Surrogate-model predictions

Compound  Method  Work of separation [J/m²]
P42/n Zr3Ge(100) on P6/mmm LaCu2(10-11)  surrogate r2SCAN+rVV10  2.53